* B7 Fe1 S12 [Cm], iron–boron anti-site defect pair, charge: 0: ML-r²SCAN defect formation energy E_form of a closely spaced antisite pair 1.09 eV